Neural-network predictions for real and hypothetical materials (not simulated directly).

With ML-r²SCAN, we obtain for niobium dissolved at low concentration in fcc Al a solution enthalpy referenced to the pure solute element of -1.10 eV.
With ML-HSE, we obtain for a W-on-Nb substitution in fergusonite ErNbO4 (remark: further charges may be stable; 4f levels left out) a trap level E_t − E_v (+1/0) of 3.87 eV.
With ML-r²SCAN, we obtain for orthorhombic GeOTi3 [No. 63] a plasma frequency ω_p of 2.96 eV.
Calculations on the In0.6875Al0.0625Ga0.25As/InAs0.375P0.625 interface grown on GaAs(001) with ML-HSE06 + SOC (remark: this method failed a lab check) yield a VBM of In0.6875Al0.0625Ga0.25As relative to InAs0.375P0.625 of 0.23 eV.
Calculations on monoclinic B12Ga4Hf6O44Pb5Sr3 [No. 15] with ML-HSE yield an estimated band gap E_g of 5.08 eV.
Calculations on a Zn-on-Li substitution in tetragonal GeLi2S4Sn [No. 82] with ML-HSE (remark: further charges may be stable) yield a trap level E_t − E_v (+1/0) of 2.12 eV.
With ML-r2SCAN+rVV10, we obtain for tetragonal Cs4S4V [No. 137] (temperature: 300) a direction-averaged phonon thermal conductivity of the isotopically pure crystal at 300 K from the Boltzmann transport equation with r2SCAN of 0.50 W/(m·K).
Calculations on Sr3MgTi2O8 [P-3m1] with ML-r²SCAN yield a bulk elastic modulus of 96 GPa.
With ML-r²SCAN, we obtain for a Bi3Ir/a-ZrO2 stack, with 4.5 interfacial O atoms per nm² (remark: a learned potential made the glass; this method failed a lab check) an effective work function (EWF) of 4.76 eV.
Calculations on tetragonal As3AuTe4 [No. 139] with ML-r²SCAN yield an estimated band gap E_g of 0.00 eV.
Calculations on trigonal Au2Pt3Zn(0001) [No. 164] with ML-r²SCAN yield an E_surf of 1.03 J/m2.
Calculations on tetragonal Al3As3NbO17Sb(1 1 0) [No. 107] with ML-r²SCAN yield an E_surf of 1.16 J/m2.
Calculations on cubic Au(100) on a trigonal Sc2C(0001) substrate with ML-r2SCAN+rVV10 (remark: this method failed a lab check) yield an interfacial work of separation of 3.97 J/m2.
Calculations on hexagonal Ca6IrSc5(11-22) [No. 193] with ML-GGA-PBEsol yield an E_surf of 0.69 J/m2.
Calculations on orthorhombic FeSi3Sr4(0 0 1) [No. 38] with ML-r²SCAN yield an E_surf of 0.43 J/m2.
Calculations on a ZrC/Ge(111) Schottky junction with ML-r²SCAN yield a γ_int of 0.50 J/m2.
Calculations on triclinic C24H30N6O6S2 [No. 2] with ML-r2SCAN+rVV10 yield an average electron effective mass of 7.5 mₑ.
Calculations on amorphous Te0.52As0.31Ge0.1Sb0.07 with ML-r2SCAN+rVV10 (remark: a learned potential made the glass) yield a Young modulus of 20.8 GPa.
Calculations on tetragonal As3InO12SbSc3 [No. 115] with ML-r²SCAN yield an estimated band gap E_g of 2.23 eV.
With ML-r²SCAN, we obtain for trigonal F6LiPdRh [No. 163] (for T = 300 K) an isotopically pure lattice thermal conductivity of 6.4 W/(m·K).
With ML-r2SCAN+U, we obtain for Rb2CoF4 [I4/mmm] a shear elastic modulus of 20.9 GPa.
With an ML model of a learned potential, we obtain for amorphous Al0.44Mg0.23La0.17Si0.16O1.47 a mass per unit volume of 3.57 g/cm^3.
With ML-r2SCAN+rVV10 with HSE06 band edges, we obtain for P63/mmc WB2(0001) on F-43m ThNiSn(110) (remark: this method failed a lab check) an E_c − E_F at the interface of -0.13 eV.
Calculations on orthorhombic Cr6Cu3Ge6Re3Zr4(0 1 0) [No. 71] with an ML model of the study of adsorption in HSE06+D4 (starting from r2SCAN's structures) yield a HSE06-D4 E_ad of O of -2.04 eV.